Surrogate-model predictions (not calculations):

Task: estimate the ML-r2SCAN+rVV10 result for SnTe2 [P-3m1].
Answer: αV/3 at 300 K 14.4 ppm/°C

Task: estimate the ML-r2SCAN meta-GGA result for Hg3Zr2 [I4/mmm].
Answer: bulk modulus K 100 GPa

Q: What does ML-r2SCAN meta-GGA give for the (011) surface of HfSiPO2N3 [P21/c]?
A: The valence band maximum below the vacuum level is 5.98 eV.

Task: estimate the ML-r2SCAN+rVV10 with HSE06 band edges result for the point defect Li_Cd in ordered CdTe0.25Se0.75 [Pmm2] (in the growth that favours it most) (remark: further charges may be stable).
Answer: formation energy (EF = Eg/2) 0.42 eV

Q: What does ML-r2SCAN+rVV10 with HSE06 band edges give for Pm-3m YMg(110) on P4/nmm SrHCl(001) (remark: this method failed a lab check)?
A: The n-type barrier height is 0.91 eV.

Q: What does ML-r2SCAN+rVV10 give for C13H14N4O3S [P-1]?
A: The hole effective mass is 10.2 mₑ.

Q: What does ML-r2SCAN+rVV10 give for amorphous SiO2–B2O3–K2O (82.4 mol% SiO2, 14.1 mol% B2O3, 3.5 mol% K2O) (remark: a learned potential made the glass)?
A: The modulus of elasticity in tension is 46.6 GPa.

Q: What does ML-HSE06 hybrid DFT give for ZnCa3BaTe4O [R3m]?
A: The estimated bandgap energy is 2.21 eV.

Task: estimate the ML model of the study of a defect (r2SCAN+rVV10, against HSE06's band edges, with one trapped carrier's self-interaction removed) result for the point defect N_S in NdNaS2 [R-3m] (remark: further charges may be stable).
Answer: defect formation enthalpy at mid-gap EF under the growth conditions most favourable to the defect 1.57 eV

Task: estimate the ML-r2SCAN+U and HSE06 result for AlSbO4 [Cmmm].
Answer: ε_inf 3.57

Task: estimate the ML-r2SCAN+rVV10 result for ThSiS4 [I-42d] (remark: without LO-TO splitting).
Answer: highest optical phonon frequency at Γ 559 cm⁻¹

Task: estimate the ML-r2SCAN meta-GGA result for amorphous ZnO–WO3–GeO2 (81 mol% ZnO, 14 mol% WO3, 5 mol% GeO2) (remark: a learned potential made the glass).
Answer: static relative permittivity 13.7

Q: What does ML-r2SCAN+rVV10 give for a CdNaRbTe2(1 0 0) slab [Cmc2_1] (from the bulk band edges)?
A: The valence band maximum below the vacuum level is 4.70 eV.

Q: What does ML-r2SCAN meta-GGA give for Rb2CrS3 [C2/m]?
A: The average lattice thermal conductivity κL at 300 K without isotope scattering (Boltzmann transport equation, r2SCAN) is 0.70 W m⁻¹ K⁻¹.

Q: What does ML-r2SCAN+rVV10 give for GaMg2BaO [P4/mmm]?
A: The estimated bandgap energy is 0.00 eV.

Task: estimate the ML-r2SCAN+U result for Ni2CrBa2Si4O14 [P1].
Answer: G-modulus 43.9 GPa